Output of a DFT surrogate for possibly hypothetical materials (not first-principles results):

Task: estimate the ML-r2SCAN shifted to the HSE06 gap result for Ba2CuO6Re (space group Fm-3m, cubic).
Answer: direct absorption at 589 nm 9.3 per μm

Task: estimate the ML-r2SCAN+U shifted to the HSE06 gap result for B6Ba6BiFeO18 (space group R-3, rhombohedral).
Answer: direct absorption at 589 nm 0.0 per μm

Task: estimate the ML-r2SCAN+U shifted to the HSE06 gap result for Sr2MnTaO6 (space group Pnma).
Answer: direct absorption at 589 nm 0.0 per μm

Q: What does ML-r2SCAN shifted to the HSE06 gap give for Mg5V3O12Cl (space group P63/m)?
A: The direct absorption at 589 nm is 0.0 per μm.

Task: estimate the ML-r2SCAN+U shifted to the HSE06 gap result for KMnO7RbV2 (space group P42/mnm, tetragonal).
Answer: direct absorption at 589 nm 0.0 per μm

Q: What does ML-r2SCAN+rVV10 shifted to the HSE06 gap give for Br6OsTl (space group C2/c, monoclinic)?
A: The direct absorption at 589 nm is 22.6 per μm.

Task: estimate the ML-r2SCAN+rVV10 shifted to the HSE06 gap result for Cs2PuS6Y2 (space group C2/m, monoclinic).
Answer: direct absorption at 589 nm 0.0 per μm

Q: What does ML-r2SCAN+rVV10 shifted to the HSE06 gap give for C18H18ClNO (space group P-1, triclinic)?
A: The direct absorption at 589 nm is 0.0 per μm.